Estimated by a model fitted to DFT

Within surrogate HSE06 hybrid DFT, the C–Li complex (C<sub>O</sub>–Li<sub>Hf</sub>) in m-HfO<sub>2</sub> is found to have a binding energy (positive if they attract) (between neutral defects) of 8.03 eV.